To the reader: each result here is what a machine-learned model estimates the named functional would give, not a calculation or measurement. Some random noise has been added.

System: substitutional Bi on the O site adjacent to Ag at an interstitial site in wurtzite BeO; functional: estimated HSE06; neutral-pair binding energy (positive when the pair is more stable than its separate neutral parts): 5.0 eV.
We consider a vacancy whose nearest neighbours include one Zn and three Be in Si (remark: all defects neutral), for which the estimated HSE06 overall binding energy is 5.9 eV.
As for a complex of substitutional Ti on the Sc site and Ba substituting for Sc at nearest-neighbour separation in bixbyite Sc2O3, the pair binding energy (neutral charge states, negative if unbound) with estimated HSE06 comes out at 4.82 eV.
For the relaxed work of adhesion for TaN-ended ε-TaN-type TaN(11-21) covered first with O at 11.4 atoms per nm² and then with Cr(110) (remark: not checked against measurements), the estimated r2SCAN value is about 1.81 J/m².
Within the estimated r2SCAN approximation, the interfacial segregation energy (energy at the preferred interface site, taking the semiconductor interior as zero) for P at a site normally held by Ge at the Ge(001) face beneath a layer of TaC (remark: an idealized interface) takes the value -1.3 eV.
Estimated HSE06 puts the binding energy for the Cl_S substitutional defect next to the Cl-on-S substitution in monolayer WS2 (remark: all defects neutral) at 1.0 eV.
Property: relaxed separation work; system: Ti(0001) on TeO2(101) (paratellurite structure) with 11.6 atoms/nm² of B trapped beneath the film (remark: this method failed a lab check: a work of adhesion's change between two substrates); estimated r2SCAN+rVV10 value: 3.28 J/m2.
With the estimated HSE06 functional, the binding energy (energy released when two neutral defects form a neutral pair) for interstitial Ni immediately neighbouring one Hf atom in place of a host Si atom in SiGe works out to 0.69 eV.
For a film of TiN(001) on ReB2(11-20) (rhenium diboride structure) with 13.4 atoms of S per square nanometre at the interface (remark: not checked against measurements), the relaxed interfacial work of separation expected from estimated r2SCAN is about 0.18 J/m².
The predicted neutral complex binding energy for monolayer WS2 with the F-on-S substitution sitting right next to the Al-on-W substitution, using estimated HSE06, is 2.2 eV.
The estimated HSE06 result for the binding energy of one Sn atom in place of a host Ge atom as a nearest neighbour of the Te_Ge substitutional defect in germanium (remark: all defects neutral) is 0.7 eV.
The entry for one Ta atom in place of a host Ge atom directly beside As at a site normally held by Ge in SiGe (F-43m) records the estimated HSE06 pair binding energy (neutral charge states, negative if unbound) as 0.4 eV.
Our estimated HSE06 estimate of the total neutral-cluster binding energy for a complex of one vacancy and one Al and two N on adjoining lattice sites in Si (Fd-3m) is 6.18 eV.
Entry for In at a site normally held by Si at the Si(001) face beneath a layer of amorphous SiO2 (remark: an idealized interface; a learned potential made the glass): estimated r2SCAN interfacial dopant segregation energy = -0.3 eV.
